{"compound": "Sc3B5Sb", "space_group": "P-6m2", "system": "(11-22) surface", "method": "ML-RPBE", "adsorption energy of atomic carbon at the GGA-RPBE level [eV]": 1.8}
{"compound": "CaYCo2Si4", "space_group": "Amm2", "system": "Y and Si on each other's sites, charge: 0", "method": "ML-r²SCAN", "ΔE for site exchange of a nearby atom pair [eV]": 3.3}
{"compound": "TaRuTe₄ (2L)", "method": "ML-r2SCAN+rVV10", "remark": "this method failed a lab check", "work of separation [J/m²]": 0.36}
{"compound": "ZnO", "space_group": "F-43m", "system": "C on O's site", "method": "an ML model of the study of a defect (r2SCAN, against HSE06's band edges)", "remark": "further charges may be stable", "defect formation energy at mid-gap under the most favorable growth conditions [eV]": 4.2}
{"compound": "MoSe₂ monolayer on a Td-MoTe₂ electrode", "method": "ML-r2SCAN+rVV10 with HSE06 band edges", "remark": "this method failed a lab check", "electron injection barrier [eV]": 0.9}
{"compound": "RbNb2AgSbS11", "space_group": "P4/nmm", "method": "ML-r²SCAN", "effective mass of electrons [m_0]": 2.7}
{"compound": "BaMg3Pb4Cl24", "space_group": "Pm", "method": "ML-r2SCAN+rVV10", "m_h [m_0]": 6}
{"compound": "non-crystalline B₄Co₉₂Zr₄", "method": "ML-r²SCAN", "remark": "a learned potential made the glass", "energy of formation ΔE_f [eV atom⁻¹]": 0.1}
{"compound": "AgScW2O8", "space_group": "C2/c", "method": "ML-r²SCAN", "remark": "without LO-TO splitting", "highest-frequency Γ mode without LO–TO splitting [cm^-1]": 915}
{"compound": "SrGeAsP", "space_group": "Cc", "system": "Ge vacancy defect, at the chemical potential limit most favorable to the defect", "method": "ML-r2SCAN with HSE06 band edges", "remark": "further charges may be stable", "defect formation energy with E_F halfway between the VBM and CBM [eV]": 1.4}
{"compound": "HfS₂ monolayer on a HfN(100) electrode", "method": "ML-r2SCAN+rVV10", "unrelaxed interfacial cleavage energy [J/m²]": 2.0}
{"compound": "AgNb₀.₅Sb₀.₅O₃/AgTaO₃ heterostructure, strained to PbSnO₃ (001)", "method": "an ML model of a dielectric-dependent hybrid with spin–orbit coupling", "remark": "this method failed a lab check", "barrier height for electrons going from AgNb₀.₅Sb₀.₅O₃ to AgTaO₃ [eV]": 0.3}
{"compound": "Mo₇YN₇", "space_group": "Pm", "method": "ML-r²SCAN", "room-temperature resistivity [μΩ cm]": 79}
{"compound": "amorphous Ge23Sb10Si51Se16", "method": "ML-r2SCAN+rVV10", "remark": "a learned potential made the glass", "gravimetric density [g cm⁻³]": 4.1}
{"compound": "RuSn₃Fe₃VAl₄Mn₄", "space_group": "I4/mmm", "method": "ML-r²SCAN", "compression modulus [GPa]": 105}
{"compound": "Cr(110) in contact with PbO(001)", "method": "ML-r2SCAN+rVV10 with HSE06 band edges", "electron injection barrier [eV]": 0.5}
{"compound": "KTa₀.₅Sb₀.₅O₃/KTaO₃ heterostructure, strained to Ba₀.₅Pb₀.₅TiO₃ (001)", "method": "an ML model of a dielectric-dependent hybrid with spin–orbit coupling", "remark": "this method failed a lab check", "barrier height for electrons going from KTa₀.₅Sb₀.₅O₃ to KTaO₃ [eV]": -1.1}
{"compound": "MoPt₂Si₃/CdSe(0001) Schottky contact", "method": "ML-r²SCAN", "specific interfacial energy [J/m²]": 0.9}
{"compound": "AgMg2AlS4", "space_group": "I-42m", "system": "Cr on Mg's site", "method": "ML-HSE06", "remark": "further charges may be stable", "charge-state transition level (+/0) referenced to the VBM [eV]": 0.8}
{"compound": "Ba₈Ce", "space_group": "R32", "method": "ML-r²SCAN", "compression modulus [GPa]": 10}
{"compound": "amorphous Hf59Zr33Mg8 oxide", "method": "ML-r²SCAN", "remark": "a learned potential made the glass", "static dielectric constant": 21}
{"compound": "PtGa₃ZnY", "space_group": "P6/mmm", "method": "ML-r²SCAN", "enthalpy of formation [eV atom⁻¹]": -0.6}
{"compound": "4H-CdBr₂(0001) [4H polytype] with a rhombohedral NaLuS₂(0001) overlayer", "method": "ML-r2SCAN+rVV10 with HSE06 band edges", "barrier height for holes going from NaLuS₂ to CdBr₂ [eV]": 3.7}
{"compound": "Zn2MnCoO4(OH)2", "space_group": "P21/c", "method": "ML-r2SCAN+U", "m_h [m_0]": 4}
{"compound": "Mn5ZnCr3Fe2S16", "space_group": "R-3m", "method": "ML-r²SCAN", "compression modulus [GPa]": 76}
{"compound": "rock-salt KH(100)/cubic SrO(100) stack", "method": "ML-r2SCAN+rVV10", "remark": "this method failed a lab check", "work of separation [J/m²]": 0.4}
{"compound": "YS/InAlAs₂(001) Schottky contact", "method": "ML-r²SCAN", "specific interfacial energy [J/m²]": 0.1}
{"compound": "Sc₂Y₇Ba₇N₁₅", "space_group": "I-42d", "system": "(100) slab", "method": "ML-r²SCAN", "electron work function [eV]": 2.8}
{"compound": "NbAlBa₄O₈", "space_group": "P2₁/c", "method": "ML-r²SCAN", "m_h [m_0]": 10}
{"compound": "Pd₆Ca₂P", "space_group": "P2₁/m", "system": "interchange of one Ca atom and one Pd atom, charge: 0", "method": "ML-r²SCAN", "ΔE for site exchange of a nearby atom pair [eV]": 2.0}
{"compound": "Tl(0001) on SnO2(100) (rutile structure)", "method": "ML-r2SCAN+rVV10 with HSE06 band edges", "electron injection barrier [eV]": -0.7}
{"compound": "Tl₃La gate on a-HfSiO₄", "method": "ML-r²SCAN", "remark": "a learned potential made the glass; this method failed a lab check", "effective work function of the metal on the dielectric [eV]": 3.7}